Values estimated by a neural network (not first-principles results).

formula  symmetry  case  method  work function Φ [eV]
Zr<sub>6</sub>SiN<sub>4</sub>  I4/mmm, No. 139  (112) facet  ML-DFT-PBEsol  3.21
PbSe2  P-3m1  (0001) surface  ML-r²SCAN+rVV10  5.92
La<sub>3</sub>Ru  P4/mmm, No. 123  (103) facet  ML-DFT-r2SCAN  2.76
Cu<sub>2</sub>InF<sub>6</sub>  P2/m, No. 10  (001) facet  ML-r²SCAN+rVV10  5.69